Compound; Space group; Case; Functional; Result
Bi6O8S; C2/m; 300 K; ML-r2SCAN; lattice thermal conductivity without isotope scattering 1.1 W/m·K
NH4MgBr3; P63; temperature: 300; ML-r2SCAN+rVV10; κ_L (avg., isotopically pure, 300 K, r2SCAN-BTE) 1.2 W/m·K